Estimated by a model fitted to DFT

PdS(001)/TiO2(100) (P42/mnm) was studied in surrogate r2SCAN+rVV10, where its work of separation W_sep equals 0.52 J/m^2.
PdTe2(0001)/hexagonal La(0001) was studied in surrogate r2SCAN+rVV10, where its work of separation W_sep equals 2.39 J/m^2.
Within surrogate r2SCAN+rVV10, NbB2(10-11)/TlI(001) (remark: this method failed a lab check: work of separation) is found to have a work of separation W_sep of 0.6 J/m^2.
fcc Co(100)/WO3(001) was studied in surrogate r2SCAN+rVV10 (remark: this method failed a lab check: work of separation), where its work of separation W_sep equals 1.17 J/m^2.
Within surrogate r2SCAN+rVV10, P-3m1 SiTe2(0001) on P21/m ZrS3(001) (remark: this method failed a lab check: work of separation) is found to have a work of separation W_sep of 0.24 J/m^2.
Within surrogate r2SCAN+rVV10, GaPO4(0001)/MgCl2(0001) is found to have a work of separation W_sep of 0.15 J/m^2.
Within surrogate r2SCAN+rVV10, Pnma SrZnO2(100) on P63/mmc TlInS2(0001) is found to have a work of separation W_sep of 0.32 J/m^2.
hexagonal NbN(10-12)/SnO2(101) was studied in surrogate r2SCAN+rVV10 (remark: this method failed a lab check: work of separation), where its work of separation W_sep equals 4.78 J/m^2.
Ca(111) on C-ended Ti3AlC(111) (antiperovskite structure) was studied in surrogate r2SCAN+rVV10 (remark: this method has passed no lab check, and failed one on pairs that react), where its work of separation W_sep equals 2.59 J/m^2.
TaRu(101)/Ag(100) was studied in surrogate r2SCAN+rVV10, where its work of separation W_sep equals 2.85 J/m^2.
a Ti(0001) coating on scheelite-type PbWO4(101) was studied in surrogate r2SCAN+rVV10 (remark: this method failed a lab check: a work of adhesion's change between two substrates), where its work of separation W_sep equals 2.35 J/m^2.
a Zn(0001) coating on HfO2(−111) (baddeleyite type) was studied in surrogate r2SCAN+rVV10 (remark: this method failed a lab check: a work of adhesion's change between two substrates), where its work of separation W_sep equals 0.65 J/m^2.